Output of a DFT surrogate for known or invented materials (not calculations):

| crystal | symmetry | system | theory | result |
|---|---|---|---|---|
| Bi1 F5 Mg1 | P2$_{1}$/c | 300 K | ML-DFT-r2SCAN | wave-like tunneling share of κ$_{L}$ in percent 27.9 |
| Ag4 Ba1 Mg6 | P$\bar{6}$m2 | - | ML-DFT-r2SCAN | ρλ along the most favorable axis 10.6 ×10⁻¹⁶ Ω m² |
| CdSc2Se4 | Fd-3m | - | ML-r²SCAN+rVV10 and r²SCAN | electron Fröhlich parameter α$_{e}$ 0.70 |
| Mn2 O12 Ti4 Zr1 | P4/nbm | - | ML-r²SCAN+U shifted to the HSE06 gap | index of refraction along c at a wavelength of 589 nm 2.30 |